# Machine-learning estimates for possibly hypothetical materials (not simulated directly)

Crystal, Symmetry, Method, Remark, Result
tetragonal Mg₅HfCN₆, P4mm, ML-DFT-r2SCAN, -, static dielectric constant κ 15.8
SrZr0.75Ti0.25O3/Ba0.5Pb0.5HfO3 on Ba0.5Sr0.5HfO3(001), -, an ML model of a dielectric-dependent hybrid with spin–orbit coupling, this method failed a lab check, conduction band offset E_c(Ba₀.₅Pb₀.₅HfO₃) − E_c(SrZr₀.₇₅Ti₀.₂₅O₃) 0.38 eV
"SrₓCa₁₋ₓSnO₃ (x = 0.5)/LaAlₓSc₁₋ₓO₃ (x = 0.5) interface, coherently strained to (001)-oriented PrScO₃", -, an ML model of a dielectric-dependent hybrid with spin–orbit coupling, this method failed a lab check, conduction band offset E_c(LaAl₀.₅Sc₀.₅O₃) − E_c(Sr₀.₅Ca₀.₅SnO₃) 2.41 eV
triclinic ZnPF₇, P1̄, ML-DFT-r2SCAN, without LO-TO splitting, top zone-centre optical mode 912 cm^-1